Surrogate-model predictions

[ML-predicted r2SCAN+rVV10] P63/mmc Cr2AlC(10-10) on P63/mmc Ru(10-10): W_sep = 3.71 J m-2
[ML-predicted r2SCAN+rVV10] film of tetragonal MgF₂(101) on orthorhombic PbO(100): W_sep = 0.26 J m-2